Estimated by a model fitted to DFT

formula, theory, remark, work of separation [J/m²]
Cmcm TiSi2(010) on Pnnm RuAs2(001), ML-r²SCAN+rVV10, this method failed a lab check: work of separation, 3.01
orthorhombic Pd2B(110) deposited on α-BiNbO4(010), ML-r²SCAN+rVV10, this method failed a lab check: work of separation, 0.83